crystal & symmetry & theory & bulk modulus B [GPa] \\
\hline
C2H5N9O & P21/c & ML-r2SCAN+rVV10 & 20.6 \\
Y$_{3}$ZrCu$_{4}$ & P4/mmm & ML-r2SCAN & 85 \\